Estimates, from a fitted model

% Si₀.₈₅Ga₀.₁₅: ML-estimated band gap = 0.67 eV

% TiInAgO₄: ML-estimated band gap = 3.01 eV

% MnNi₂Si₂C: ML-estimated elastic stiffness constant C11 = 242 gigapascals

% RbPb₂Cl₅: ML-estimated heat of formation = -1.5 eV/at.

% Ca₃MnZn₀.₈Mg₀.₂O₆: ML-estimated band gap = 3.20 eV

% K2Y8Se13: ML-estimated band gap = 2.02 eV

% Ho₂ZrNiAs₄Rh₃: ML-estimated Debye characteristic temperature = 290 K

% NaMnFe₀.₉₅Y₀.₀₅F₆ [No. 150]: ML-estimated unit-cell parameter a = 7.52 Å

% V₀.₈₂Ru₁.₁₈: ML-estimated Debye characteristic temperature = 430 K

% MnCuF₄: ML-estimated highest zone-centre phonon frequency = 555 cm-1

% Ge₀.₅₂TePb₀.₄₈: ML-estimated band gap = 0.73 eV

% Al₀.₄₈In₀.₅₂P: ML-estimated band gap = 2.44 eV